Estimated by a model fitted to DFT

4H-SiC, Mo at a site normally held by C next to S on the C sublattice by ML-HSE06 (remark: shallow levels aren't counted) -> depth of the +1/0 level below the CBM 0.42 eV
α-Al2O3 (R-3c), Ca on Al's site next to Li on Al's site by ML-predicted HSE06 (remark: shallow levels aren't counted) -> energy of the +1/0 transition below the conduction band bottom 7.39 eV
HfSiO4 (I41/amd), complex of Be replacing a Hf atom and a missing Si atom by estimated HSE06 (remark: shallow levels aren't counted) -> transition level below conduction band (0/-1) 5.58 eV
HfO2 (Pca21), complex of La replacing a Hf atom and a Mn_i interstitial by ML-estimated HSE06 (remark: shallow levels aren't counted) -> CBM-referenced depth of ε(0/-1) 2.2 eV
beta-Si3N4 (P63/m), Hf on Si's site next to Sc on Si's site by ML-HSE06 (remark: shallow levels aren't counted) -> transition level below conduction band (-1/-2) 0.72 eV
HfZrO4 (Pc), substitutional Ba on the Hf sublattice paired with Mg at a Zr site, an ordered alloy by surrogate HSE06 (remark: shallow levels aren't counted) -> -2/-4 transition level relative to the CBM (downward) 3.37 eV
bixbyite Sc2O3, nearest-neighbor pair of a Ni_i interstitial and a Cu interstitial by ML-HSE06 (remark: shallow levels aren't counted) -> distance of the +4/+3 level below the conduction band 4.14 eV
quartz (SiO2) (P3221), nearest-neighbour configuration of a single Nb atom replacing Si and one Ge atom in place of a host Si atom by ML-estimated HSE06 (remark: shallow levels aren't counted) -> CBM-referenced depth of ε(-1/-2) 0.1 eV
hexagonal La2O3, vacant La site directly beside an extra Na atom between lattice sites by ML-predicted HSE06 (remark: shallow levels aren't counted) -> distance of the +1/0 level below the conduction band 4.5 eV
anatase TiO2 (I41/amd), complex of Mg at a Ti site and Nb substituting for Ti by ML-HSE06 (remark: shallow levels aren't counted) -> energy of the +2/+1 transition below the conduction band bottom 2.94 eV
quartz-type GeO2, one W atom in place of a host Ge atom in the first coordination shell of interstitial Ge by ML-predicted HSE06 (remark: shallow levels aren't counted) -> E_C − ε(0/-1) 0.27 eV
wurtzite AlN, nearest-neighbor pair of an extra, interstitial C atom and Br at a N site by surrogate HSE06 (remark: shallow levels aren't counted) -> charge transition level (+3/+2) below the conduction band minimum 4.65 eV